Surrogate-model predictions

- polar orthorhombic HfO2, first-neighbour pair formed by Ti at a site normally held by Hf and the H_i defect: estimated HSE06 stabilization energy of the pair in Ti_Hf(-2) + H_i(-1) → Ti_Hf–H_i(-3) -0.02 eV
- wurtzite AlN, Zn on Al's site next to interstitial Cr: surrogate HSE06 complex binding energy for total charge +2 1.74 eV
- monoclinic ZrO2, Zr on O's site next to interstitial N: surrogate HSE06 binding energy for Zr_O(0) + N_i(-2) → Zr_O–N_i(-2) 1.29 eV
- θ-Al2O3, Y on Al's site next to interstitial K: ML-predicted HSE06 binding energy of the pair in charge state -1 0.62 eV
- wurtzite GaN, first-neighbour pair formed by the V_Ga defect and Si occupying one Ga site: ML-HSE06 binding energy with pair and constituents neutral 2.66 eV
- diamond cubic Si (space group Fd-3m), Pt at a site normally held by Si in the first coordination shell of the Ag-on-Si substitution: surrogate HSE06 binding energy (positive if they attract) (between neutral defects) 1.54 eV
- β-Ga2O3, extra, interstitial Co atom next to interstitial H: ML-HSE06 energy gain upon Co_i(+1) + H_i(+1) + 2 e⁻ → Co_i–H_i(0) -0.01 eV
- 4H-SiC (space group P63mc), Ag_C-V_Si complex: surrogate HSE06 pair binding energy at total charge +1 5.44 eV
- alpha-quartz SiO2, B on Si's site next to Zn on Si's site: surrogate HSE06 charge-neutral pair binding energy 1.55 eV
- zinc-blende GaAs, Sb_Ga-Te_As complex: surrogate HSE06 neutral complex dissociation energy -0.14 eV
- HfZrO4 (space group Pc), Hf on Zr's site next to Sr on Hf's site, an ordered alloy: estimated HSE06 E_B (neutral) 0.12 eV
- diamond, Be-on-C substitution adjacent to Se occupying one C site: ML-predicted HSE06 neutral binding energy 8.11 eV
- alpha-SnO, rhenium atom occupying a tin site beside substitutional phosphorus on the tin sublattice: ML-estimated HSE06 fixed-charge binding energy for P_Sn(+1) + Re_Sn(+1) → P_Sn–Re_Sn(+2) 0.65 eV